Estimated by a model fitted to DFT

WSe2 (P63/mmc), Ga migration by the interstitial mechanism, bulk 2H, charge +3 / ML-predicted HSE06 / migration barrier: 1.14 eV
2H-WS2 (P63/mmc), F on S's site next to Ti on W's site / estimated HSE06 (remark: shallow levels aren't counted) / transition level below conduction band (0/-1): 1.32 eV
A-lanthanum(III) oxide, P$_\text{La}$–Fe$_\text{i}$ complex / ML-estimated HSE06 / binding energy (positive if they attract) (P_La(0) + Fe_i(0) → P_La–Fe_i(0)): 1.29 eV
zinc blende indium(III) phosphide, Sr$_\text{In}$–Zn$_\text{In}$ complex / ML-estimated HSE06 (remark: shallow levels aren't counted) / transition level below conduction band (0/-2): 0.92 eV
diamond (carbon), Ga$_\text{C}$–O$_\text{C}$ complex / ML-predicted HSE06 / binding energy (positive if they attract) (Ga_C(-1) + O_C(+1) → Ga_C–O_C(0)): 4.22 eV
monoclinic zirconium oxide, Nb$_\text{Zr}$–Ti$_\text{Zr}$ complex / ML-estimated HSE06 / binding energy (positive if they attract) (Nb_Zr(0) + Ti_Zr(-1) → Nb_Zr–Ti_Zr(-1)): 0.07 eV
hafnium dioxide (Pca2$_1$, No. 29), migration of the P$_\text{O}$–Va$_\text{O}$ pair, polar orthorhombic, 1+ charge state / ML-estimated r2SCAN / migration barrier: 1.75 eV
wurtzite zinc(II) oxide, Si$_\text{Zn}$–Ti$_\text{Zn}$ complex / ML-predicted HSE06 / binding energy (positive if they attract) (Si_Zn(+2) + Ti_Zn(+1) → Si_Zn–Ti_Zn(+3)): -0.94 eV
zinc blende gallium(III) phosphide, Cd$_\text{Ga}$–Y$_\text{Ga}$ complex / ML-HSE06 (remark: shallow levels aren't counted) / transition level below conduction band (0/-1): 2.14 eV
α-quartz silicon dioxide (P3$_2$21, No. 154), H$_\text{i}$–Li$_\text{i}$ complex / estimated HSE06 / binding energy (positive if they attract) (between neutral defects): 4.66 eV
diamond cubic elemental silicon (Fd$\bar{3}$m, No. 227), Ag$_\text{Si}$–Se$_\text{Si}$ complex / ML-estimated HSE06 / binding energy (positive if they attract) (Ag_Si(-1) + Se_Si(+1) → Ag_Si–Se_Si(0)): 2.13 eV
argutite (germanium oxide), B$_\text{Ge}$–H$_\text{i}$ complex / ML-HSE06 / binding energy (positive if they attract) (Fermi level at the conduction band's bottom): 1.15 eV
zinc blende gallium(III) arsenide (F$\bar{4}$3m, No. 216), B$_\text{Ga}$–Ti$_\text{Ga}$ complex / ML-HSE06 / binding energy (positive if they attract) (B_Ga(0) + Ti_Ga(+1) → B_Ga–Ti_Ga(+1)): -0.03 eV
rutile SnO2 (P42/mnm), Ba on Sn's site next to Si on Sn's site / ML-predicted HSE06 / binding energy (positive if they attract) (Ba_Sn(+1) + Si_Sn(+1) → Ba_Sn–Si_Sn(+2)): 1.22 eV
beta-Ga2O3 (C2/m), P on O's site next to Sb on Ga's site / ML-estimated HSE06 / binding energy (positive if they attract) (P_O(+5) + Sb_Ga(+2) → P_O–Sb_Ga(+7)): -2.37 eV
Si2N2O (Cmc21), Ca on Si's site next to interstitial N / ML-HSE06 / binding energy (positive if they attract) (Ca_Si(0) + N_i(0) → Ca_Si–N_i(0)): 2.3 eV
zinc blende SiGe, Mn$_\text{Si}$–N$_\text{i}$ complex, alloy in an ordered configuration / ML-predicted HSE06 / binding energy (positive if they attract) (between neutral defects): 0.95 eV
3C-carborundum (F$\bar{4}$3m, No. 216), O$_\text{C}$–Ni$_\text{i}$ complex / surrogate HSE06 / binding energy (positive if they attract) (between neutral defects): 1.05 eV
cubic indium sesquioxide, As$_\text{O}$–S$_\text{O}$ complex / ML-predicted HSE06 (remark: shallow levels aren't counted) / transition level above valence band (+7/+5): 0.51 eV
zinc blende aluminium arsenide (F$\bar{4}$3m, No. 216), F$_\text{As}$–Na$_\text{Al}$ complex / ML-estimated HSE06 (remark: shallow levels aren't counted) / transition level above valence band (+1/0): 0.13 eV
hafnium zirconate (Pc, No. 7), Bi interstitial migration, ordered ferroelectric, neutral charge state / ML-estimated r2SCAN / migration barrier: 1.2 eV
diamond-cubic germanium, P$_\text{Ge}$–Y$_\text{Ge}$ complex / surrogate HSE06 / binding energy (positive if they attract) (P_Ge(+1) + Y_Ge(-1) → P_Ge–Y_Ge(0)): 0.89 eV
magnesia (Fm$\bar{3}$m, No. 225), B interstitial migration, rock-salt, 1+ charge state / ML-predicted HSE06 / migration barrier: 2.01 eV
anatase titania (I4$_1$/amd, No. 141), vacant O site adjacent to a vanadium interstitial / ML-predicted HSE06 (remark: shallow levels aren't counted) / transition level above valence band (+2/+1): 3.65 eV
theta-aluminium oxide (C2/m, No. 12), Nb$_\text{Al}$–Si$_\text{O}$ complex / ML-HSE06 / binding energy (positive if they attract) (Nb_Al(+2) + Si_O(0) → Nb_Al–Si_O(+2)): 1.14 eV
wurtzite gallium(III) nitride, Sr$_\text{Ga}$–F$_\text{i}$ complex / surrogate HSE06 (remark: shallow levels aren't counted) / transition level above valence band (0/-1): 1.05 eV
alpha-stannous oxide (P4/nmm, No. 129), Be$_\text{i}$–Cr$_\text{i}$ complex / surrogate HSE06 (remark: shallow levels aren't counted) / transition level above valence band (+2/+1): 0.59 eV
InGaZnO4 (P2/m), Ag on Ga's site next to Mg on Zn's site, an ordered alloy / ML-HSE06 / binding energy (positive if they attract) (between neutral defects): 0.07 eV
cubic boron monoarsenide (F$\bar{4}$3m, No. 216), Ga$_\text{B}$–C$_\text{i}$ complex / ML-estimated HSE06 (remark: shallow levels aren't counted) / transition level above valence band (+2/0): 0.2 eV
C-type scandium(III) oxide, Be$_\text{i}$–Ni$_\text{i}$ complex / ML-estimated HSE06 / binding energy (positive if they attract) (Be_i(0) + Ni_i(-2) → Be_i–Ni_i(-2)): 0.85 eV
zinc blende ZnS (F$\bar{4}$3m, No. 216), Si$_\text{Zn}$–Va$_\text{Zn}$ complex / surrogate HSE06 / binding energy (positive if they attract) (Si_Zn(0) + v_Zn(-2) → Si_Zn–v_Zn(-2)): 0.43 eV
boron nitride (F$\bar{4}$3m, No. 216), Fe$_\text{i}$–K$_\text{i}$ complex / estimated HSE06 / binding energy (positive if they attract) (Fe_i(+2) + K_i(+1) → Fe_i–K_i(+3)): -1.08 eV